ML-HSE06 gives the (01-12) surface of BaZr4(VO4)6 (R-3) (from the bulk band edges) an IP of 9.44 eV.